Estimates for ideal, clean interfaces

formula & functional & remark & ideal work of separation (W_sep) [J/m²] \\
\hline
F-43m InAs(111)A on R-3 NiTiO3(0001) & surrogate r²SCAN+rVV10 & - & 1.23 \\
TaN (10-10) [P-62m]/cubic ZnSe (110) & surrogate r²SCAN+rVV10 & this method failed a lab check: work of separation & 1.65 \\
rhombohedral HgIn (01-12)/monoclinic CuAl (11-2) & surrogate r²SCAN+rVV10 & - & 1.77 \\
rhombohedral Bi (01-12)/orthorhombic KO (010) & surrogate r²SCAN+rVV10 & this method failed a lab check: work of separation & 0.4 \\
cubic NdB6 (111)/W (110) [Pm-3n] & surrogate r²SCAN+rVV10 & - & 3.3 \\
cubic TiW (100) [bcc (100)]/orthorhombic Ni2Si (101) & surrogate r²SCAN+rVV10 & - & 4.44 \\
cubic LiTl (100)/tetragonal ZrO2 (100) & surrogate r²SCAN+rVV10 & this method failed a lab check: work of separation & 1.69 \\
cubic Ni3Ge (111)/hexagonal Li3P (0001) & surrogate r²SCAN+rVV10 & this method failed a lab check: work of separation & 1.26 \\
trigonal Co2AlSi2 (01-11)/orthorhombic HfSi2 (021) & surrogate r²SCAN+rVV10 & - & 2.58 \\
tetragonal MoSi2 (001)/cubic ZrCoBi (110) & surrogate r²SCAN+rVV10 & this method failed a lab check: work of separation & 2.68 \\
orthorhombic Ni2Ge (100)/rhombohedral BaTiF6 (10-10) & surrogate r²SCAN+rVV10 & this method failed a lab check: work of separation & 0.53 \\
hexagonal Cd (0001)/orthorhombic Pt3Ge2 (100) & surrogate r²SCAN+rVV10 & - & 2.27 \\